# Machine-learning estimates for materials that may not exist

When Sn6Pt2S (space group C2/m) is calculated with ML-r2SCAN meta-GGA, the estimated energy gap is 0.00 eV. When Co₃Ni₃Cu (space group Pmma) is calculated with ML-r2SCAN meta-GGA, the estimated energy gap is 0.00 eV. When Mg₂Ti₃Ni₃Pt₂ (space group C2/m) is calculated with ML-r2SCAN meta-GGA, the estimated energy gap is 0.00 eV. When V₄PdPt₅ (space group P4/mmm) is calculated with ML-r2SCAN meta-GGA, the estimated energy gap is 0.00 eV. When Ag₁₈Bi₅NiSe₁₈ (space group P1) is calculated with ML-r²SCAN+rVV10, the estimated energy gap is 0.00 eV. When Li₂RaSe₂ (space group I4/mmm) is calculated with ML-r2SCAN meta-GGA, the estimated energy gap is 2.55 eV. We ran ML-r2SCAN meta-GGA on InMoO3 (space group R3) and found that its estimated energy gap is 0.33 eV. When AlGa2Sn2 (space group P4/mbm) is calculated with ML-r2SCAN meta-GGA, the estimated energy gap is 0.00 eV. We ran ML-r2SCAN meta-GGA on LuNb₂W₃ (space group P-3m1) and found that its estimated energy gap is 0.00 eV. When NiTcRh₂O₆ (space group C2/c) is calculated with ML-r²SCAN+U, the estimated energy gap is 0.94 eV. We ran ML-r²SCAN+U+rVV10 on YFeSc2O6 (space group Pc) and found that its estimated energy gap is 2.83 eV. When Mn3BO4 (space group P-43m) is calculated with ML-r2SCAN meta-GGA, the estimated energy gap is 0.82 eV. When Sc3GaHgS7 (space group Pm) is calculated with ML-r2SCAN meta-GGA, the estimated energy gap is 1.69 eV. We ran ML-r2SCAN meta-GGA on La₃Y₃₉In₁₁Ni₁₄ (space group I4/mcm) and found that its estimated energy gap is 0.00 eV. When Ba₈Sr₄P₇H₃ (space group I-4) is calculated with ML-r²SCAN+rVV10, the estimated energy gap is 1.52 eV. When ordered NiGe₀.₂Si₀.₈ (space group P-3m1) is calculated with ML-r2SCAN meta-GGA, the estimated energy gap is 0.00 eV.